Rough figures, taken from calculations and perturbed at random

{"formula": "monoclinic HfO2", "case": "1NN complex of an interstitial F atom with one Lu atom in place of a host Hf atom", "xc": "approximate HSE06", "remark": "Lu_Hf–F_i(0) can rearrange into a lower defect; the host may rearrange around Lu_Hf–F_i(0); Lu_Hf–F_i can rearrange into a lower defect; the host may rearrange around F_i(0); F_i can rearrange into a lower defect", "binding energy (positive if they attract) (between neutral defects) [eV]": 0.6}